Estimated by a model fitted to DFT

{"formula": "PdTe(0001) (P63/mmc) on Ir(110) (Fm-3m)", "xc": "estimated r2SCAN+rVV10", "interface separation energy [J/m^2]": 3.54}
{"formula": "Cs2SnCl6(110) (Fm-3m) on PbTi3O7(100) (P21/m)", "xc": "estimated r2SCAN+rVV10", "interface separation energy [J/m^2]": 0.38}
{"formula": "InN(0001)A (P63mc) on PbS(111) (Fm-3m)", "xc": "estimated r2SCAN+rVV10", "interface separation energy [J/m^2]": 0.62}
{"formula": "MoB2(10-14) (R-3m) on RbLaSe2(0001) (R-3m)", "xc": "estimated r2SCAN+rVV10", "remark": "this method failed a lab check: work of separation", "interface separation energy [J/m^2]": 0.53}
{"formula": "NdPt2(100) (Fd-3m) on CuTe(001) (Pmmn)", "xc": "estimated r2SCAN+rVV10", "interface separation energy [J/m^2]": 1.38}
{"formula": "NbSb2(10-1) (C2/m) on SiO2(100) (I-42d)", "xc": "estimated r2SCAN+rVV10", "remark": "this method failed a lab check: work of separation", "interface separation energy [J/m^2]": 1.38}
{"formula": "LaRh(010) (Cmcm) on Cu2HgSiS4(010) (Pmn21)", "xc": "estimated r2SCAN+rVV10", "remark": "this method failed a lab check: work of separation", "interface separation energy [J/m^2]": 1.35}
{"formula": "NdSe(100) (Fm-3m) on NbN(100) (Fm-3m)", "xc": "estimated r2SCAN+rVV10", "interface separation energy [J/m^2]": 1.33}
{"formula": "P2/c InNbO4(010) on Cmcm MgTi2O5(110)", "xc": "estimated r2SCAN+rVV10", "interface separation energy [J/m^2]": 1.48}
{"formula": "P6/mmm LaCu2(0001) on I-4 Ni3P(101)", "xc": "estimated r2SCAN+rVV10", "interface separation energy [J/m^2]": 3.14}
{"formula": "TiO2(101) (P42/mnm) on BeO(0001)A (P63mc)", "xc": "estimated r2SCAN+rVV10", "interface separation energy [J/m^2]": 3.13}
{"formula": "I4/mmm Bi2O2Se(103) on P4/nmm CaHI(001)", "xc": "estimated r2SCAN+rVV10", "interface separation energy [J/m^2]": 0.3}
{"formula": "MoTe2(001) (P21/m) on HfO2(101) (P42/nmc)", "xc": "estimated r2SCAN+rVV10", "remark": "this method failed a lab check: work of separation", "interface separation energy [J/m^2]": 0.47}
{"formula": "NdGa2(10-11) (P6/mmm) on LaCu2(10-11) (P6/mmm)", "xc": "estimated r2SCAN+rVV10", "interface separation energy [J/m^2]": 2.31}
{"formula": "BN(0001) (P63/mmc) on Sb2Te2Se(0001) (R-3m)", "xc": "estimated r2SCAN+rVV10", "interface separation energy [J/m^2]": 0.29}
{"formula": "Pm-3m LaPb3(110) on I4/mmm Sr4P2O(001)", "xc": "estimated r2SCAN+rVV10", "remark": "this method failed a lab check: work of separation", "interface separation energy [J/m^2]": 1.02}
{"formula": "ZnAl2Se4(100) (I-4) on KF(100) (Fm-3m)", "xc": "estimated r2SCAN+rVV10", "interface separation energy [J/m^2]": 0.17}
{"formula": "Al(110) (Fm-3m) on GaF3(10-14) (R-3c)", "xc": "estimated r2SCAN+rVV10", "remark": "this method failed a lab check: work of separation", "interface separation energy [J/m^2]": 1.72}
{"formula": "Im-3m Mo(110) on I41/a SrZnF4(101)", "xc": "estimated r2SCAN+rVV10", "remark": "this method failed a lab check: work of separation", "interface separation energy [J/m^2]": 1.29}
{"formula": "CoPt(100) (P4/mmm) on CuAl(11-2) (C2/m)", "xc": "estimated r2SCAN+rVV10", "interface separation energy [J/m^2]": 4.01}
{"formula": "Fm-3m YSb(100) on I4/mcm Mo5Si3(100)", "xc": "estimated r2SCAN+rVV10", "interface separation energy [J/m^2]": 2.37}
{"formula": "PaIr3(100) (Pm-3m) on NdOBr(001) (P4/nmm)", "xc": "estimated r2SCAN+rVV10", "remark": "this method failed a lab check: work of separation", "interface separation energy [J/m^2]": 0.81}
{"formula": "Ni(111) on ZrSi(210) (FeB structure)", "xc": "estimated r2SCAN+rVV10", "remark": "this method has passed no lab check, and failed one on pairs that react", "work of interfacial separation per unit area [J/m^2]": 3.85}
{"formula": "Zn(0001) (P63/mmc) on BAs(111)B (F-43m)", "xc": "estimated r2SCAN+rVV10", "remark": "this method failed a lab check: work of separation", "interface separation energy [J/m^2]": 1.75}